Rough figures, taken from calculations and perturbed at random

Crystal; Case; Theory; Remark; Migration energy along [0 1 0] [eV]
θ-aluminium oxide; oxygen-vacancy-assisted migration of oxygen-site sulfur, neutral charge state; approximate r²SCAN; At the highest saddle the closed shell isn't the lowest electronic state; 4.32